Machine-learning estimates, not calculations

Crystal	Functional	Remark	Interfacial work of separation [J/m^2]
ZnS(110) (F-43m) with a TlBiS2(10-11) (R-3m) overlayer	ML-r²SCAN+rVV10	-	0.36
WO3(001) (P4/nmm) with a KLaO2(10-14) (R-3m) overlayer	ML-r²SCAN+rVV10	-	0.53
Pm-3m YbIn(110) on Cmc21 Ca3Ti2O7(100)	ML-r²SCAN+rVV10	this method failed a lab check: work of separation	1.06
ScNiSb(110) (F-43m) with a HfO2(100) (P4_2/nmc) overlayer	ML-r²SCAN+rVV10	-	1.56
Mg4Nb2O9(0001) (P-3c1) with a PdCu3(111) (Pm-3m) overlayer	ML-r²SCAN+rVV10	this method failed a lab check: work of separation	0.86
Bi2O2Se(101) (I4/mmm) with a Li3As(10-10) (P6_3/mmc) overlayer	ML-r²SCAN+rVV10	-	0.87
F-43m BeTe(100) on Fd-3m MgAl2O4(100)	ML-r²SCAN+rVV10	-	2.51
KSmS2(10-14) (R-3m) with a VTc(110) (Pm-3m) overlayer	ML-r²SCAN+rVV10	this method failed a lab check: work of separation	1.61
YSi2(10-10) (P6/mmm) with a Ta2B(101) (I4/mcm) overlayer	ML-r²SCAN+rVV10	-	4.05
SrZrO3(010) (Pnma) with a Zr3Te(100) (I-4) overlayer	ML-r²SCAN+rVV10	this method failed a lab check: work of separation	2.21
SrO(100) (Fm-3m) with a WN(10-10) (P-6m2) overlayer	ML-r²SCAN+rVV10	this method failed a lab check: work of separation	0.78
Fm-3m LaS(100) on Fd-3m ZnRh2O4(100)	ML-r²SCAN+rVV10	this method failed a lab check: work of separation	4.26
Hf3Ge(100) (P4_2/n) with a LaZn(110) (Pm-3m) overlayer	ML-r²SCAN+rVV10	-	2.68
GaN(10-10) (P6_3mc) with a LaRh2(111) (Fd-3m) overlayer	ML-r²SCAN+rVV10	this method failed a lab check: work of separation	2.25
HfW2(110) (Fd-3m) with a CoSi(110) (P2_13) overlayer	ML-r²SCAN+rVV10	-	4.93
Y2BiO2(103) (I4/mmm) with a Nb(110) (Im-3m) overlayer	ML-r²SCAN+rVV10	-	2.2
Co2FeAl(100) (Fm-3m) with a TiAl3(001) (I4/mmm) overlayer	ML-r²SCAN+rVV10	-	5.55
FeAl3Si2(001) (Pbcn) with a NbO(110) (Pm-3m) overlayer	ML-r²SCAN+rVV10	-	2.4
Fm-3m Al(110) on P63/mmc CrSb(10-10)	ML-r²SCAN+rVV10	-	1.66
HfO2(10-1) (P2_1/c) with a Mo2N(100) (I4_1/amd) overlayer	ML-r²SCAN+rVV10	this method failed a lab check: work of separation	1.52
CrB4(001) (Pnnm) with a Fe3C(110) (Pnma) overlayer	ML-r²SCAN+rVV10	-	4.4
K(110) (Im-3m) with an Ag(111) (Fm-3m) overlayer	ML-r²SCAN+rVV10	-	0.94
TiTe2(0001) (P-3m1) with a Cu2SnTe3(101) (Imm2) overlayer	ML-r²SCAN+rVV10	-	0.39
NbIr3(111) (Pm-3m) with a Pd3Sn(100) (Pm-3m) overlayer	ML-r²SCAN+rVV10	-	4.17